Within ML-r2SCAN+rVV10, Hf2MoO6 (P21/c) is found to have a predicted energy gap of 0.26 eV.
Within ML-r2SCAN+U, the monoclinic Cd<sub>2</sub>Pd<sub>3</sub>O<sub>8</sub>(001) surface (C2/m, #12) (from the bulk band edges) is found to have a valence band maximum below the vacuum level of 6.25 eV.
PbTiO3/Ba0.5Pb0.5TiO3 on NdGaO3(001) was studied in an ML model of a dielectric-dependent hybrid with spin–orbit coupling (remark: this method failed a lab check), where its ΔE<sub>v</sub> (PbTiO<sub>3</sub> relative to Ba<sub>0.5</sub>Pb<sub>0.5</sub>TiO<sub>3</sub>) equals 0.12 eV.
Within ML-DFT-r2SCAN, the hexagonal CoNb<sub>4</sub>S<sub>8</sub>(10-11) surface (P6<sub>3</sub>/mmc, #194) is found to have an E<sub>vac</sub> − E<sub>F</sub> of 4.89 eV.
ZnBe5 (F-43m) was studied in ML-DFT-r2SCAN, where its predicted energy gap equals 0.00 eV.
Within ML-r2SCAN+rVV10, a-Ta<sub>26.8</sub>Hf<sub>2</sub>O<sub>71.1</sub> (remark: a learned potential made the glass) is found to have a per-atom formation energy of -3.07 eV/atom.
rhombohedral Rb<sub>2</sub>Na<sub>2</sub>Se (R-3m, #166) was studied in ML-r2SCAN+rVV10, where its K<sub>0</sub> equals 8.2 GPa.
the GaSb<sub>0.4375</sub>As<sub>0.5625</sub>/In<sub>0.3125</sub>Al<sub>0.125</sub>Ga<sub>0.5625</sub>Sb interface on InP(001) was studied in ML-HSE06 with spin–orbit coupling (remark: this method failed a lab check), where its ΔE<sub>c</sub> (In<sub>0.3125</sub>Al<sub>0.125</sub>Ga<sub>0.5625</sub>Sb relative to GaAs<sub>0.5625</sub>Sb<sub>0.4375</sub>) equals 0.32 eV.
Within ML-DFT-HSE06, Sr<sub>i</sub> in rhombohedral strontium metasilicate (R3c, #161) (remark: further charges may be stable) is found to have a charge-state transition level (+/0) referenced to the VBM of 5.34 eV.
Within ML-r2SCAN+rVV10, a-AsSbTeSe (atomic ratio As:Sb:Te:Se = 11:5:75:9) (remark: a learned potential made the glass) is found to have a mass density ρ<sub>m</sub> of 5.59 g/cc.
orthorhombic Sr<sub>3</sub>BSbN<sub>2</sub> (Pnma, #62) was studied in ML-r2SCAN+rVV10, where its formation energy from the elements equals -1.26 eV/atom.
a-Si<sub>18</sub>Zr<sub>15.3</sub>O<sub>66.7</sub> was studied in ML-DFT-r2SCAN (remark: a learned potential made the glass), where its static dielectric constant equals 9.7.
Within ML-DFT-r2SCAN, a-Si<sub>24.9</sub>La<sub>8.2</sub>Zn<sub>2.5</sub>O<sub>64.5</sub> (remark: a learned potential made the glass) is found to have a static dielectric constant of 8.4.
CoNi5Ga2 (I4/mmm) was studied in ML-DFT-r2SCAN, where its predicted energy gap equals 0.00 eV.
Within ML-DFT-r2SCAN, trigonal W<sub>3</sub>Bi<sub>2</sub> (P-3m1, #164) is found to have a formation energy from the elements of 0.20 eV/atom.
Within ML-r2SCAN+rVV10, P4/nmm LaOCl(001) on P41212 SiO2(101), fit 3 (remark: this method failed a lab check) is found to have an interfacial work of separation of 1.31 J/m^2.
Within an ML model of the study of a defect (r2SCAN+rVV10, against HSE06's band edges), Ir<sub>i</sub> in monoclinic Cs<sub>2</sub>HgGeTe<sub>3</sub>Se (Cm, #8) (remark: further charges may be stable) is found to have a defect formation energy E<sub>f</sub> (E<sub>F</sub> at midgap, most favorable chemical potentials) of 2.68 eV.
orthorhombic Mn<sub>3</sub>Nb<sub>10</sub>Cu<sub>2</sub>Ir<sub>25</sub> (Amm2, #38) was studied in ML-DFT-r2SCAN, where its predicted energy gap equals 0.00 eV.
HfB2 on Ga2AsP(001) was studied in ML-DFT-r2SCAN, where its interface energy per unit area equals 1.69 J/m^2.
Within ML-DFT-r2SCAN, monoclinic Cu<sub>2</sub>Al<sub>2</sub>Te<sub>3</sub>S (C2, #5) is found to have a total (electronic + ionic) dielectric constant of 9.9.
Within ML-r2SCAN with HSE06 band edges, Al<sub>Sn</sub> in orthorhombic SnGe<sub>3</sub>O<sub>8</sub> (Immm, #71) (remark: further charges may be stable) is found to have a charge-state transition level (0/-) referenced to the VBM of 1.01 eV.
Within ML-DFT-r2SCAN, the Ta host with Zn solute at T = 400 K is found to have a grain-boundary segregation free energy ΔG<sub>seg</sub> of -0.77 eV.
Within ML-DFT-HSE06, the orthorhombic BaNdCuS<sub>3</sub>(101) surface (Pnma, #62) (from the bulk band edges) (remark: 4f levels left out) is found to have a valence band maximum below the vacuum level of 5.86 eV.
H<sub>i</sub> in triclinic La<sub>2</sub>CuMnO<sub>6</sub> (P-1, #2) was studied in ML-DFT-HSE06 (remark: further charges may be stable), where its charge-state transition level (0/-) referenced to the VBM equals 2.20 eV.
Within ML-DFT-r2SCAN, hardystonite (Ca<sub>2</sub>ZnSi<sub>2</sub>O<sub>7</sub>) is found to have an ion-clamped dielectric constant (r²SCAN) of 2.88.
PtTi on amorphous Al2O3 was studied in ML-DFT-r2SCAN (remark: a learned potential made the glass), where its unrelaxed work of separation equals 2.73 J/m^2.
Within ML-DFT-r2SCAN, a dilute Zn solute in W (Pm-3n) is found to have a heat of solution with respect to the pure elemental solute of 0.99 eV.
hexagonal Ti<sub>2</sub>TaZn (P6/mmm, #191) was studied in ML-DFT-r2SCAN, where its K<sub>0</sub> equals 136 GPa.
Within ML-r2SCAN+rVV10, the (102) surface of MgCd3S4 (I-42m) (from the bulk band edges) is found to have a valence band maximum below the vacuum level of 6.49 eV.
A vanadium-on-tungsten substitution in orthorhombic tungstic oxide (Pnma, #62) was studied in an ML model of the study of a defect (r2SCAN, against HSE06's band edges) (remark: further charges may be stable), where its defect formation energy E<sub>f</sub> (E<sub>F</sub> at midgap, most favorable chemical potentials) equals 1.25 eV.
S vacancy in UP2S7 (Fddd) was studied in ML-r2SCAN+rVV10 with HSE06 band edges (remark: further charges may be stable), where its charge-state transition level (0/-) referenced to the VBM equals 2.26 eV.
Within ML-r2SCAN with HSE06 band edges, a thulium-on-tin substitution in triclinic SnTiCa2Si2O10 (P-1) (in the growth that favours it most) (remark: further charges may be stable) is found to have a formation energy for E<sub>F</sub> in the middle of the band gap of 0.87 eV.